Learned estimates of DFT results for possibly hypothetical materials:

Formula & Space group & Case & Method & Remark & Result \\
\hline
amorphous Al–B–W–Ba–O (10.1 at.% Al, 10.4 at.% B, 9 at.% W, 6.5 at.% Ba and 64.1 at.% O) & - & - & ML-r2SCAN meta-GGA & a learned potential made the glass & total dielectric constant (electronic + ionic) 8 \\
NaH3F4 & R-3c & - & ML-r2SCAN meta-GGA & - & static relative permittivity 5.1 \\
EuI$_{2}$ & R-3m, rhombohedral & - & ML-r2SCAN meta-GGA & - & electronic part of the relative permittivity at the r²SCAN level 3.9 \\
InCu$_{2}$Ni(110) slab & P4/mmm, tetragonal & - & an ML model of the study of adsorption in HSE06 (starting from r2SCAN's structures) & - & energy of nitrogen adsorption with the Heyd–Scuseria–Ernzerhof (HSE06) functional 0.9 eV \\
amorphous Ti–Nb–Al–O (25.8 at.% Ti, 5.5 at.% Nb, 1.3 at.% Al and 67.4 at.% O) & - & - & ML-r2SCAN+rVV10 & a learned potential made the glass & per-atom formation energy -3.2 eV per atom \\
Na5Sr2Be3P5 & P4/nmm & Li on Be's site & ML-DD-RSH-CAM & further charges may be stable & (0/+) donor level above the valence band 0.0 eV \\
LuCuSe$_{2}$(0001) slab & R-3m, rhombohedral & - & ML-r2SCAN meta-GGA & - & surface energy per unit area 0.3 J m⁻² \\
Mg3ZnC & Cmcm & - & ML-r2SCAN meta-GGA & - & estimated E$_{gap}$ 0.0 eV \\